Estimates from a network trained on simulations.

Q: What does ML-r2SCAN+rVV10 with HSE06 band edges give for In on Sn's site in CaIn6SnTe4Se7 [Pc] (in the growth that favours it most) (remark: further charges may be stable)?
A: The midgap formation energy is 0.68 eV.

Task: estimate the ML-HSE06 hybrid DFT result for Li8Ca3VGa4F32 [P21/c, #14].
Answer: predicted band gap 2.72 eV

Task: estimate the ML-HSE06 hybrid DFT result for C4H5ErN2O7S [P21/c, #14] (remark: 4f levels left out).
Answer: predicted band gap 4.80 eV

Task: estimate the ML model of a dielectric-dependent hybrid with spin–orbit coupling result for the β-Al1.25In0.25Ga0.5O3/β-In0.5Al1.5O3 heterojunction grown on β-Al0.5Ga1.5O3(001) (remark: this method failed a lab check).
Answer: conduction-band offset (β-Al1.5In0.5O3 minus β-Al1.25In0.25Ga0.5O3) 0.12 eV

Q: What does ML-r2SCAN+rVV10 give for B2P2H7F3 [P1, #1]?
A: The shear modulus is 4.71 GPa.

Q: What does ML-r2SCAN meta-GGA give for NbO on ZnSe(001)?
A: The interfacial energy σ is -0.83 J/m2.

Task: estimate the ML model of a dielectric-dependent hybrid with spin–orbit coupling result for the β-Al1.25In0.5Ga0.25O3/β-Ga1.25Al0.75O3 heterojunction grown on β-In0.25Ga1.75O3(−201) (remark: this method failed a lab check).
Answer: valence-band offset (β-Al1.25In0.5Ga0.25O3 minus β-Al0.75Ga1.25O3) 0.08 eV

Task: estimate the ML-r2SCAN+rVV10 result for the ZnFe2S4 bilayer (remark: this method failed a lab check).
Answer: ideal work of separation 0.395 J/m2

Task: estimate the ML-r2SCAN meta-GGA result for the Ni host with C solute at T = 550 K.
Answer: ΔG_seg at grain boundaries -0.82 eV

Q: What does ML-HSE06 with spin–orbit coupling give for the In0.75Al0.25As0.875Sb0.125/InAs heterojunction grown on InAs(110) (remark: this method failed a lab check)?
A: The valence-band offset (In0.75Al0.25As0.875Sb0.125 minus InAs) is 0.04 eV.

Q: What does ML-r2SCAN meta-GGA give for Y5Ir4In intermetallic [P4/mmm, #123]?
A: The predicted band gap is 0.00 eV.

Q: What does ML-r2SCAN+U and HSE06 give for actinium iron oxide (Ac12FeO20) [I222, #23]?
A: The total (electronic + ionic) dielectric constant is 20.3.

Task: estimate the ML-r2SCAN meta-GGA result for a dilute Au solute in Al [Fm-3m].
Answer: solution energy E_sol (elemental solute reference) -0.47 eV

Task: estimate the ML-r2SCAN+U result for RbY2Ag2Hg2F13 [P21/c, #14].
Answer: average electron effective mass 0.71 m_0

Task: estimate the ML-r2SCAN meta-GGA result for the (011) surface of Cu11S3 [Amm2].
Answer: surface formation energy 0.65 J/m2

Task: estimate the ML-r2SCAN with HSE06 band edges result for a F_{i} center in strontium uranium fluoride (SrUF6) [Fm-3m, #225] (remark: further charges may be stable).
Answer: (0/-) acceptor level above the valence band 1.51 eV

Q: What does ML-r2SCAN+U give for Ba2Ta3O8(OH) [P21/m, #11]?
A: The shear modulus is 62 GPa.

Q: What does ML-r2SCAN meta-GGA give for Mn6Ge2N [P-4m2, #115]?
A: The ω_p is 2.47 eV.

Q: What does ML-HSE06 hybrid DFT give for vanadium replacing Ge in strontium orthogermanate [P21/c, #14] (remark: further charges may be stable)?
A: The (+/0) donor level above the valence band is 3.69 eV.

Task: estimate the ML-r2SCAN with HSE06's shift result for non-crystalline La0.47Si0.44Al0.09Ox (remark: a learned potential made the glass; this method failed a lab check).
Answer: predicted Tauc gap 6.26 eV

Task: estimate the ML-r2SCAN+rVV10 result for the (110) surface of gold sulfide (Au4S) [P-421c, #114].
Answer: surface formation energy 0.79 J/m2

Task: estimate the ML-r2SCAN+U result for K2Co(TcO4)2·2H2O [P-1, #2].
Answer: hole effective mass 15.8 m_0

Q: What does ML-r2SCAN with HSE06's shift give for non-crystalline Ga–Sb–Te–Se (13 at.% Ga, 8 at.% Sb, 27 at.% Te and 52 at.% Se) (remark: a learned potential made the glass; this method failed a lab check)?
A: The predicted Tauc gap is 0.91 eV.

Task: estimate the ML-r2SCAN meta-GGA result for NaPd5Si2 [I4/mmm].
Answer: predicted band gap 0.00 eV

Task: estimate the ML-r2SCAN+U result for strontium vanadium silver fluoride (Sr2VAg2F15) [P21, #4].
Answer: shear modulus 14.8 GPa

Task: estimate the ML-HSE06 with spin–orbit coupling result for the In0.25Al0.5625Ga0.1875As/Zn0.375Cd0.625S0.3125Se0.6875 heterojunction grown on GaAs(001) (remark: this method failed a lab check).
Answer: conduction-band offset (Zn0.375Cd0.625S0.3125Se0.6875 minus In0.25Al0.5625Ga0.1875As) -0.77 eV

Q: What does ML-HSE06 with spin–orbit coupling give for the In0.25Ga0.75As0.6875Sb0.3125/Al0.3125In0.6875As heterojunction grown on InAs(001) (remark: this method failed a lab check)?
A: The conduction-band offset (In0.6875Al0.3125As minus In0.25Ga0.75As0.6875Sb0.3125) is 0.15 eV.

Q: What does ML-r2SCAN+rVV10 give for the (32-51) surface of FeV3S6 [R-3]?
A: The surface formation energy is 0.69 J/m2.

Q: What does ML-r2SCAN with hybrid band edges give for the InGaP2/amorphous Si0.7Hf0.3O1.71N0.19 interface (remark: a learned potential made the glass; this method failed a lab check)?
A: The conduction-band offset (Si0.7Hf0.3O1.71N0.19 minus InGaP2) is 3.13 eV.

Task: estimate the ML-r2SCAN meta-GGA result for an Y3Ta gate electrode on amorphous SiO2 (remark: a learned potential made the glass).
Answer: unrelaxed W_sep 3.48 J/m2

Q: What does an ML model of the study of adsorption in HSE06+D4 (starting from r2SCAN's structures) give for the (221) surface of sodium cobalt oxide (Na2CoO3) [Cmc21, #36]?
A: The ΔE_ads(OH) at the HSE06-D4 level is 0.85 eV.

Q: What does ML-DD-r2SCANH with spin-orbit coupling give for NH4Li(NH3)4PNH2S3·NH3 [P-1, #2]?
A: The predicted band gap is 6.07 eV.